Q: What does ML-r2SCAN give for Li2CdW2O8 [P-1]?
A: The estimated minimum direct energy gap is 3.8 eV.

Q: What does ML-r²SCAN+rVV10 give for Mg2Cd3TeS4 [I-4m2]?
A: The estimated minimum direct energy gap is 1.3 eV.